Approximate values: calculated results with some random noise added.

The (0/−) thermodynamic transition level above the valence band edge for a defect pair of a Mg dopant on a Si site and a B dopant on a Si site in α-quartz SiO2, according to approximate PBE0, is 3.84 eV.
Method: approximate HSE06 hybrid DFT; property: (0/−) thermodynamic transition level above the valence band edge; structure: a defect pair of a Mg dopant on a Si site and a Ge dopant on a Si site in beta-Si3N4; value: about 0.25 eV.
With the approximate r2SCAN meta-GGA functional, the (0/−) thermodynamic transition level above the valence band edge for a defect pair of a Sc dopant on an Al site and a C dopant on a N site in wurtzite AlN (P63mc, No. 186) works out to about 2.0 eV.
In this work, the (−/2−) thermodynamic transition level above the valence band edge for Si on Y's site next to Zr on Y's site in cubic Y2O3 (Ia-3) at the approximate PBE0 level is 6.25 eV.
We report the approximate HSE06 hybrid DFT (0/2−) thermodynamic transition level above the valence band edge for a defect pair of a Ta dopant on a Zr site and a Cl dopant on an O site in monoclinic ZrO2 as about 5.17 eV.
The approximate PBE0 prediction for the (−/2−) thermodynamic transition level above the valence band edge of a defect pair of an O monovacancy and a La dopant on a Zr site in monoclinic ZrO2 (P21/c, No. 14) is about 5.67 eV.
The entry for a defect pair of a Zn dopant on an Al site and a Zn dopant on an Al site in alpha-Al2O3 records the approximate PBE0 (2+/+) thermodynamic transition level above the valence band edge as about 0.61 eV.
The (+/0) thermodynamic transition level above the valence band edge that approximate r2SCAN meta-GGA assigns to P on Si's site next to interstitial C in 4H-SiC (P63mc) is about 1.8 eV.
Our approximate r2SCAN meta-GGA estimate of the (0/−) thermodynamic transition level above the valence band edge for Li on Mg's site next to Na on Mg's site in MgO (Fm-3m) is 0.3 eV.
Note on a defect pair of a Si monovacancy and a Ti dopant on a Hf site in hafnon (HfSiO4) (remark: Ti_Hf–v_Si(-4) may not be converged; the host may rearrange around Ti_Hf–v_Si(-5); Ti_Hf–v_Si(-5) may not be converged; Ti_Hf–v_Si can rearrange into a lower defect): (4−/5−) thermodynamic transition level above the valence band edge with approximate r2SCAN meta-GGA is about 5.30 eV.
The short answer is that the approximate r2SCAN meta-GGA (0/−) thermodynamic transition level above the valence band edge for Al on Y's site next to Zr on Y's site in cubic Y2O3 (Ia-3) is 3.63 eV.
Modelling a defect pair of a Ga substitutional and an Al substitutional in diamond cubic Si with approximate r2SCAN meta-GGA, one finds that the (−/2−) thermodynamic transition level above the valence band edge is 1.1 eV.
